Approximate values from a learned model (not calculations).

With ML-r2SCAN+rVV10, we obtain for Fm-3m Ir (110) with a Pm-3m NdZn (111) overlayer, fit 4 (remark: this method failed a lab check) an ideal work of separation of 4.74 J/m2.

With ML-r2SCAN+rVV10, we obtain for P63mc InN (11-20) with a Pbcn MgTe2O5 (110) overlayer, fit 2 (remark: this method failed a lab check) an ideal work of separation of 1.20 J/m2.